Output of a DFT surrogate for known or invented materials

Crystal, Symmetry, System, Functional, E_form [eV]
Y2CoSe, Cmcm, "neutral Se-site vacancy (V_Se), Se-rich chemical potentials", ML-DFT-r2SCAN, 4.66
Bi7Ru16VO48, P-31m, "neutral O-site vacancy (v_O), O-rich chemical potentials", ML-DFT-r2SCAN, 2.45
Zn3Al2, Pnma, "neutral Al-site vacancy (V_Al), Al-rich chemical potentials", ML-DFT-r2SCAN, 0.26
CuAlSiSe, I212121, "neutral Si vacancy, Si-rich", ML-r2SCAN+rVV10, 2.06
TiP, P6_3/mmc, "neutral Ti-site vacancy (V_Ti), Ti-rich chemical potentials", ML-DFT-r2SCAN, 3.47
Rb5Ag42, Cmmm, "neutral Ag vacancy, Ag-rich", ML-DFT-r2SCAN, 0.43
FeB7As8O32, I-4, "neutral B-site vacancy (V_B), B-rich chemical potentials", ML-r2SCAN+U, 10.53
Li2Mo3Te4, P-1, "neutral Te vacancy, Te-rich", ML-DFT-r2SCAN, 2.76
LuScSe3O9, Pnma, "neutral O vacancy, O-rich", ML-DFT-r2SCAN, 2.76
ZnAl2SnN4, I-4, "neutral N-site vacancy (V_N), N-rich chemical potentials", ML-DFT-r2SCAN, 3.15
Si2H10Ce2F10O2, C2/c, "neutral H vacancy, H-rich", ML-r2SCAN+rVV10, 0.22
CsZnBiAs, I4/mmm, "neutral Cs-site vacancy (V_Cs), Cs-rich chemical potentials", ML-r2SCAN+rVV10, 2.23